Neural-network predictions (not simulated directly)

Calculations on orthorhombic ZrGeTe₄ (010)/monoclinic Li₃TaO₄ (001) with ML-r2SCAN+rVV10 with HSE06 band edges yield a ΔE_v (film relative to the substrate) of 3.02 eV.

With ML-r2SCAN+rVV10, we obtain for a cubic Pt (110)/tetragonal Fe₂B (101) junction (remark: this method failed a lab check) an interfacial work of separation of 4.82 J m-2.

With ML-r2SCAN with HSE06 band edges, we obtain for interstitial H in Ca2SiO4 (I4/mmm) (in the growth that favours it most) (remark: further charges may be stable) a defect formation enthalpy with the Fermi energy at midgap of 2.14 eV.

With ML-r²SCAN, we obtain for the (201) surface of ZnGaAlO4 (C2/m) (from the bulk band edges) an ionization potential (IP) of 6.68 eV.

With ML-r2SCAN with HSE06 band edges, we obtain for a PdPb₂/BAs (001) stack (remark: this method failed a lab check) an electron injection barrier of 1.42 eV.

Calculations on melt-quenched amorphous Hf₀.₅₁La₀.₂₈Al₀.₂₁Ox with ML-r²SCAN (remark: a learned potential made the glass) yield a static relative permittivity of 18.9.

With ML-r²SCAN, we obtain for Mo₄RhIr intermetallic (F4̄3m) a formation energy from the elements of -0.08 eV per atom.

With ML-r²SCAN, we obtain for the neutral point defect V_{Si} in tungsten silicide (W₄Si₅) (P2₁/m) (Si-rich regime) a formation energy E_f of 2.07 eV.

Calculations on Sr₈Sn₂Pd₃ intermetallic (P4̄) with ML-r²SCAN yield a Drude plasma frequency of 1.51 eV.

Calculations on Cu₃Au (111)/rhombohedral perovskite-type LaAlO₃ (101̄0) with ML-r2SCAN+rVV10 (remark: this method failed a lab check) yield an interfacial work of separation of 0.88 J m-2.

With ML-DD-RSH-CAM, we obtain for the point defect V_{N} in BaN₈Si₆ (Imm2) (remark: further charges may be stable) a donor level (+1/0) above E_v of 3.95 eV.

Calculations on ordered LiAlS₀.₅Se₁.₅ (C2) with ML-r2SCAN and r2SCAN+rVV10 yield an ε_∞ of 4.46.

Calculations on a (101̄1)-oriented surface of barium nickel oxide (Ba₄NiO₆) (R3̄c) (from the bulk band edges) with ML-HSE yield an ionization potential (IP) of 4.43 eV.

Calculations on P4/mbm Nb3B2(100) on F-43m SiC(110) with ML-r2SCAN+rVV10 with HSE06 band edges (remark: this method failed a lab check) yield an electron injection barrier of 0.59 eV.

Calculations on a (1 0 1)-oriented surface of ReRh₂Pt₂ intermetallic (I4/mmm) with ML-r²SCAN yield a γ_surf of 2.47 J m-2.

With ML-r2SCAN+rVV10, we obtain for a neutral Hf vacancy in HfNbB4 (Immm) (Hf-rich) a formation energy E_f of 3.25 eV.